Values estimated by a neural network (not first-principles results).

## V (Im-3m), ruthenium dissolved at low concentration
ML-r2SCAN results
enthalpy of dissolution of the solute from its elemental form: -1.29 eV

## LaSc0.75In0.25O3/SrHfO3 on SrHfO3(001)
an ML model of a dielectric-dependent hybrid + spin-orbit coupling results
remark: this method failed a lab check
barrier height for electrons going from LaSc0.75In0.25O3 to SrHfO3: -0.45 eV